{"compound": "trigonal Co3La6Pd2H5", "space_group": "P-3m1, #164", "method": "ML-r2SCAN", "bulk elastic modulus [GPa]": 66}